Learned estimates of DFT results for possibly hypothetical materials.

| formula | space group | case | functional | remark | result |
|---|---|---|---|---|---|
| Ta7Ti4Si2Tc7O4 | Pmmm | - | ML-r2SCAN meta-GGA | - | predicted band gap 0.00 eV |
| K4Mg2OsTaO6F6 (11-20) | #156 | from the bulk band edges | ML-HSE06 hybrid DFT | - | ionization potential 6.13 eV |
| Li18Ta17ReO36 (100) | #38 | - | ML-r2SCAN meta-GGA | - | surface energy 1.08 J/m² |
| ZrMg4Ga4 | I4/m | (310) surface | ML-r2SCAN meta-GGA | - | work function 3.86 eV |
| amorphous Ta50Si27Zr15Ca8 oxide | - | - | ML-r2SCAN with HSE06's shift | a learned potential made the glass; this method failed a lab check | predicted Tauc gap 4.96 eV |
| crystalline MoTiN2/a-ZrO2, with 4.5 O/nm² at the interface | - | - | ML-r2SCAN meta-GGA | a learned potential made the glass | unrelaxed work of separation 4.44 J/m² |
| InxGa1−xSb (x = 0.3125)/In0.5Ga0.5As0.5Sb0.5, (001) orientation, at the in-plane lattice constant of GaSb | - | - | ML-HSE06+SOC | this method failed a lab check | electron barrier from the first layer into the second -0.40 eV |
| monolayer α-In2Se3 (octahedral In down) on Mo(110) | - | - | ML-r2SCAN+rVV10 with HSE06 band edges | this method failed a lab check | electron barrier 0.19 eV |
| Nb5Sb4 contact on ZnO(000-1) | - | - | ML-r2SCAN with HSE06 band edges | this method failed a lab check | electron barrier 0.18 eV |
| amorphous Si76Ni15B9 oxide | - | - | ML-r2SCAN+rVV10 | a learned potential made the glass | formation energy -2.83 eV/atom |
| a-Hf0.58La0.33Cu0.09 | - | - | ML-r2SCAN meta-GGA | a learned potential made the glass | formation energy 0.13 eV/atom |
| Cu2CdGeSe2S2 | Fmm2 | Al on Ge's site | ML-r2SCAN with HSE06 band edges | further charges may be stable | transition level above valence band (0/-1) 0.03 eV |
| Pbcn W2C(111) on Pnma SrHfO3(010) | - | - | ML-r2SCAN+rVV10 with HSE06 band edges | this method failed a lab check | electron barrier 1.98 eV |
| ZnCoON | #26 | - | ML-r2SCAN meta-GGA | - | static dielectric constant 15.8 |
| non-crystalline silicon lanthanum magnesium oxynitride (Si0.82La0.1Mg0.08O1.225N0.43) | - | - | an ML model of a learned potential | - | density 3.02 g/cm³ |
| NiGaSeS | I212121 | Se on S's site, in the growth that favours it most | ML-r2SCAN with HSE06 band edges | further charges may be stable | formation energy with Fermi level in mid gap -0.01 eV |